Machine-learning estimates, not calculations

Within estimated HSE06, a complex of Ag replacing a Hf atom and a Li_i interstitial in baddeleyite-type HfO2 is found to have a binding energy (positive if they attract) (Fermi level at mid-gap) of 1.61 eV.
Substitutional Mg on the Y sublattice paired with an extra, interstitial Cl atom in bixbyite Y2O3 was studied in ML-estimated HSE06, where its binding energy of the pair in charge state -2 equals 0.17 eV.
Within ML-estimated HSE06, a nearest-neighbor pair of Sn at an Al site and Sc in place of one Al atom in wurtzite AlN is found to have a binding energy of the complex formed via Sc_Al(0) + Sn_Al(-1) → Sc_Al–Sn_Al(-1) of 0.31 eV.
Within ML-estimated HSE06, the V_C-Cl_i complex in C in Fd-3m is found to have a binding energy of the complex formed via v_C(-1) + Cl_i(+1) → v_C–Cl_i(0) of 7.7 eV.
Within estimated HSE06, S on As's site next to W on Ga's site in zinc-blende GaAs is found to have a binding energy associated with S_As(+1) + W_Ga(-1) → S_As–W_Ga(0) of 0.84 eV.
A complex of an extra, interstitial H atom and a K atom at an interstitial site in zinc-blende InP in F-43m was studied in surrogate HSE06, where its binding energy (positive if they attract) (H_i(-1) + K_i(+1) → H_i–K_i(0)) equals 0.68 eV.
Interstitial Cl next to interstitial H in h-BN in P63/mmc was studied in ML-predicted HSE06, where its binding energy when E_F lies at the valence band's top equals -0.58 eV.
Within surrogate HSE06, Ti replacing a W atom beside Re in place of one W atom in 2H-WS2 in P63/mmc is found to have a binding energy of the pair in charge state -1 of 0.98 eV.
The Co_i defect directly beside interstitial K in silicon was studied in ML-predicted HSE06, where its Fermi-level-dependent binding energy at the conduction band's bottom equals 0.2 eV.
The nearest-neighbour configuration of P on the As sublattice and C at an interstitial site in zinc-blende AlAs was studied in ML-predicted HSE06, where its fixed-charge binding energy for P_As(0) + C_i(-2) → P_As–C_i(-2) equals 0.49 eV.
Within ML-predicted HSE06, Be at a site normally held by Ga and the V_In defect side by side in crystalline InGaZnO4, with Ga and Zn ordered in rows is found to have a defect-pair binding energy for Be_Ga(-1) + v_In(-3) → Be_Ga–v_In(-4) of -0.89 eV.
One Sc atom in place of a host Ga atom adjacent to the P_Ga substitutional defect in wurtzite GaN was studied in surrogate HSE06, where its stabilization energy of the pair in P_Ga(0) + Sc_Ga(0) → P_Ga–Sc_Ga(0) equals 0.42 eV.
An extra K atom between lattice sites immediately neighbouring a vacancy left by a missing F atom in CaF2 in Fm-3m was studied in surrogate HSE06, where its binding energy (positive if they attract) (Fermi level at mid-gap) equals -0.3 eV.
Within estimated HSE06, a complex of N in place of one O atom and an extra, interstitial Fe atom in beta-Ga2O3 is found to have an energy gain upon N_O(-1) + Fe_i(+1) → N_O–Fe_i(0) of 0.66 eV.
A nearest-neighbor pair of substitutional Sr on the Cd sublattice and S substituting for Te in cubic CdTe was studied in estimated HSE06, where its binding energy, neutral complex from neutral partners equals 0.35 eV.
The Cl_O-Re_Si complex in Si2N2O in Cmc21 was studied in surrogate HSE06, where its binding energy (positive if they attract) (Cl_O(+1) + Re_Si(0) → Cl_O–Re_Si(+1)) equals 0.79 eV.
Within estimated HSE06, a complex of Al on the O site and an extra, interstitial Li atom in alpha-Al2O3 in R-3c is found to have a binding energy of the complex formed via Al_O(+5) + Li_i(+1) → Al_O–Li_i(+6) of -1.5 eV.
Within ML-predicted HSE06, a complex of Si in place of one Sn atom and a Si_Sn substitution in alpha-SnO in P4/nmm is found to have a binding energy (attraction positive) for Si_Sn(0) + Si_Sn(0) → Si_Sn–Si_Sn(0) of 0.16 eV.
Within surrogate HSE06, a complex of substitutional magnesium on the beryllium sublattice and titanium replacing a beryllium atom in α-BeO is found to have a fixed-charge binding energy for Mg_Be(-2) + Ti_Be(-1) → Mg_Be–Ti_Be(-3) of 0.89 eV.
A single O vacancy with an interstitial Li atom as its nearest neighbour in α-quartz SiO2 was studied in estimated HSE06, where its binding energy in the neutral charge state equals 1.42 eV.
The first-neighbour pair formed by Zr substituting for Si and Hf on the Si sublattice in β-Si3N4 was studied in ML-HSE06, where its equilibrium binding energy at the valence band's top equals 0.06 eV.
Interstitial Fe next to interstitial Mn in 2H-MoS2 in P63/mmc was studied in ML-estimated HSE06, where its complex binding energy for total charge +3 equals -0.42 eV.
Calcium at a gallium site paired with a vacancy on the arsenic site in In0.5Ga0.5As, with In and Ga in alternate (001) planes (the real alloy is mostly random) was studied in estimated HSE06, where its complex binding energy, Ca_Ga(-1) + v_As(+1) → Ca_Ga–v_As(0) equals 0.88 eV.
The Cr interstitial immediately neighbouring interstitial Cr in MgO in Fm-3m was studied in estimated HSE06, where its equilibrium binding energy at the valence band's top equals -2.23 eV.
Within ML-HSE06, Pt replacing a Si atom beside Ge in place of one Si atom in 4H-SiC is found to have a E_B (neutral) of -0.02 eV.
Within ML-HSE06, an Y atom occupying an In site beside a Li_In substitution in bixbyite In2O3 is found to have a charge-neutral pair binding energy of 0.29 eV.
A nearest-neighbor pair of a Se atom occupying an O site and an In atom occupying a Hf site in hafnon (HfSiO4) was studied in surrogate HSE06, where its binding energy (positive if they attract) (In_Hf(-1) + Se_O(0) → In_Hf–Se_O(-1)) equals 0.39 eV.
Within ML-estimated HSE06, a complex of substitutional tellurium on the oxygen sublattice and yttrium substituting for zirconium in ZrSiO4 in I41/amd is found to have an equilibrium binding energy at the valence band's top of 1.7 eV.
Ta on Zn's site next to interstitial F in ZnTe in F-43m was studied in estimated HSE06, where its charge-conserving binding energy for Ta_Zn(0) + F_i(-1) → Ta_Zn–F_i(-1) equals 0.24 eV.
Within estimated HSE06, B on Zr's site next to interstitial H in monoclinic ZrO2 in P21/c is found to have a binding energy of the neutral pair of 5.27 eV.
C at a site normally held by O paired with a single Fe atom replacing La at nearest-neighbour distance in rhombohedral LaAlO3 was studied in ML-predicted HSE06, where its complex binding energy for total charge +5 equals 2.73 eV.
Within surrogate HSE06, Al on Ge's site next to Zn on Ge's site in germanium is found to have a Fermi-level-dependent binding energy at the conduction band's bottom of -0.93 eV.